Estimated by a model fitted to DFT

The B_Ga-Mo_Ga complex in wurtzite gallium nitride [P6₃mc] was studied in ML-predicted HSE, where its pairing energy for neutral defects (positive = bound) equals 0.26 eV. Within ML-HSE, the K_Si-Y_Si complex in beta-silicon nitride is found to have a pairing energy for K_Si²⁻ + Y_Si⁻ → (K_Si-Y_Si)³⁻ (positive = bound) of -0.18 eV. Within ML-predicted HSE, the Sr_Hf-Fᵢ complex in o-hafnium oxide [Pca2₁] is found to have a pairing energy for Sr_Hf²⁻ + Fᵢ⁻ → (Sr_Hf-Fᵢ)³⁻ (positive = bound) of 0.42 eV. The Cᵢ-Fᵢ complex in diamond (carbon) was studied in surrogate HSE, where its pairing energy for n-type limit, E_F = E_c (positive = bound) equals 0.66 eV. Within surrogate HSE, the N_S-Kᵢ complex in molybdenite (molybdenum disulfide) [P6₃/mmc] is found to have a pairing energy for neutral defects (positive = bound) of 1.87 eV. The P_W-Zn_W complex in 2H-tungsten disulfide [P6₃/mmc] was studied in surrogate HSE, where its pairing energy for p-type limit, E_F = E_v (positive = bound) equals 0.44 eV. Within ML-estimated HSE, a defect pair of an interstitial Li atom and an interstitial vanadium atom in zinc-blende boron nitride is found to have a pairing energy for Liᵢ⁺ + vanadiumᵢ³⁺ → (Liᵢ-vanadiumᵢ)⁴⁺ (positive = bound) of -1.46 eV. Within ML-estimated HSE, the S_Si-V_Ge complex in zinc-blende Si₀.₅Ge₀.₅ (ordered alloy) is found to have a pairing energy for neutral defects (positive = bound) of 2.64 eV. O on Si's site next to Zn on C's site in 4H-SiC [P63mc] was studied in estimated HSE, where its pairing energy for O_Si⁰ + Zn_C⁻ → (O_Si-Zn_C)⁻ (positive = bound) equals 3.24 eV. The Ti_Zr-Nᵢ complex in baddeleyite (zirconia) was studied in ML-estimated HSE, where its pairing energy for Ti_Zr²⁺ + Nᵢ³⁺ → (Ti_Zr-Nᵢ)⁵⁺ (positive = bound) equals 0.98 eV. The Al_Zn-Kᵢ complex in wurtzite zinc oxide [P6₃mc] was studied in estimated HSE, where its pairing energy for E_F = E_v + E_g/2 (positive = bound) equals -0.52 eV. Within ML-estimated HSE, Ga on Sc's site next to I on O's site in cubic Sc2O3 [Ia-3] is found to have a pairing energy for Ga_Sc⁰ + I_O⁻ → (Ga_Sc-I_O)⁻ (positive = bound) of 1.54 eV. Within ML-estimated HSE, Hf on Ge's site next to interstitial Li in alpha-quartz GeO2 [P3121] is found to have a pairing energy for neutral defects (positive = bound) of 0.29 eV. The Coᵢ-Oᵢ complex in diamond cubic silicon was studied in ML-HSE, where its pairing energy for Coᵢ⁰ + Oᵢ⁰ → (Coᵢ-Oᵢ)⁰ (positive = bound) equals 0.39 eV. The Ca_Y-I_O complex in cubic yttrium oxide was studied in estimated HSE, where its pairing energy for Ca_Y⁻ + I_O⁺ → (Ca_Y-I_O)⁰ (positive = bound) equals 0.83 eV. Within ML-estimated HSE, the W_Ca-Crᵢ complex in calcium fluoride [Fm3̄m] is found to have a pairing energy for W_Ca⁻ + Crᵢ⁰ → (W_Ca-Crᵢ)⁻ (positive = bound) of 1.84 eV.